Machine-learning estimates, not calculations

ML-estimated r²SCAN+rVV10 predicts that the cubic barium fluoride (111)/monoclinic magnesium metagermanate (110) interface has a work of separation W$_{sep}$ of 0.8 J m-2.

ML-estimated r²SCAN+rVV10 predicts that P4132 Ta3Al2C(100) on Pnma Ca2Sn(100) (remark: this method failed a lab check: work of separation) has a work of separation W$_{sep}$ of 2 J m-2.

ML-estimated r²SCAN+rVV10 predicts that the tetragonal tin (100)/cubic zirconia (110) interface (remark: this method failed a lab check: work of separation) has a work of separation W$_{sep}$ of 0.6 J m-2.

ML-estimated r²SCAN+rVV10 predicts that I41/amd LuPO4(110) on Pmn21 AgCu2PS4(110) has a work of separation W$_{sep}$ of 0.5 J m-2.

ML-estimated r²SCAN+rVV10 gives the body-centered cubic lithium (111)/hexagonal dysprosium (0001) interface a work of separation W$_{sep}$ of 1.4 J m-2.

ML-estimated r²SCAN+rVV10 gives the CrSi2-type tantalum digermanide (0001)/D0a Cu$_{3}$Al (001) interface a work of separation W$_{sep}$ of 3.1 J m-2.

ML-estimated r²SCAN+rVV10 predicts that the tetragonal manganese(II) fluoride (100)/orthorhombic bismuth niobate (010) interface has a work of separation W$_{sep}$ of 0.3 J m-2.

ML-estimated r²SCAN+rVV10 predicts that the cubic LaZn (110)/TiAl3-type NbGa$_{3}$ (001) interface has a work of separation W$_{sep}$ of 2.4 J m-2.

ML-estimated r²SCAN+rVV10 gives the A15 tungsten (100)/tetragonal Hf$_{3}$Ge$_{2}$ (100) interface a work of separation W$_{sep}$ of 4.8 J m-2.

ML-estimated r²SCAN+rVV10 gives lanthanum (111) in contact with antifluorite-type sodium oxide (110) (remark: this method failed a lab check: a work of adhesion's change between two substrates) a work of separation W$_{sep}$ of 1.5 J m-2.

ML-estimated r²SCAN+rVV10 gives Cmcm TaB(001) on P4/mmm CuAu(110) a work of separation W$_{sep}$ of 3.5 J m-2.

ML-estimated r²SCAN+rVV10 predicts that the cubic Laves phase MgCu$_{2}$ (110)/orthorhombic Ti$_{9}$Se$_{2}$ (100) interface has a work of separation W$_{sep}$ of 3.3 J m-2.